Surrogate-model predictions

TmTl(110)/SrWO₄(001)
functional: surrogate r2SCAN+rVV10
remark: this method failed a lab check: work of separation
separation work: 1.33 J/m^2

MgPd(110)/MgS(100)
functional: surrogate r2SCAN+rVV10
remark: this method failed a lab check: work of separation
separation work: 0.75 J/m^2

ZrSi₂(021)/Mn₂Au(110)
functional: surrogate r2SCAN+rVV10
separation work: 2.52 J/m^2

Ba(110)/Mo-terminated MoB₂(0001)
functional: surrogate r2SCAN+rVV10
remark: this method has passed no lab check, and failed one on pairs that react
ideal work of separation (W_sep): 1.99 J/m^2